Hg0.25Zn0.5625Cd0.1875Se0.4375Te0.5625/In0.25Al0.75As0.8125Sb0.1875 on GaSb(001) was studied in ML-HSE06 with spin–orbit coupling (remark: this method failed a lab check), where its valence band offset Ev(Hg0.25Zn0.5625Cd0.1875Se0.4375Te0.5625) − Ev(In0.25Al0.75As0.8125Sb0.1875) equals -0.18 eV.

Within ML-HSE06 with spin–orbit coupling, In0.75Al0.25As0.375Sb0.625/InAlSb (56.25% In) (substrate: In0.1875Al0.8125As0.1875Sb0.8125(001)) (remark: this method failed a lab check) is found to have a valence band offset Ev(In0.75Al0.25As0.375Sb0.625) − Ev(In0.5625Al0.4375Sb) of -0.16 eV.

Within ML-HSE06 with spin–orbit coupling, MgSSe (68.75% Se)/CdMgS (50% Cd) (substrate: GaP(001)) (remark: this method failed a lab check) is found to have a valence band offset Ev(MgS0.3125Se0.6875) − Ev(Cd0.5Mg0.5S) of 0.18 eV.

InAsSb (6.25% Sb)/InAlAs (50% In) (substrate: GaSb(001)) was studied in ML-HSE06 with spin–orbit coupling (remark: this method failed a lab check), where its valence band offset Ev(InAs0.9375Sb0.0625) − Ev(In0.5Al0.5As) equals 0.17 eV.